formula & symmetry & case & functional & remark & result \\
\hline
GaCo2 & Immm & - & ML-r2SCAN & - & elastic modulus (E) 202 GPa \\
BaLaFeS4 & Pnma, no. 62 & - & ML-r2SCAN & - & magnon bandwidth 28 meV \\
Sr4O4Se2Cr & Amm2, no. 38 & - & ML-r2SCAN & - & maximum shear piezoelectric charge constant 12.4 pC/N \\
LiAlAsS4 & I-4, no. 82 & O-for-As substitution (O(As)) & ML-HSE06 & further charges may be stable & transition level ε(1+/0) measured down from the CBM 1.40 eV \\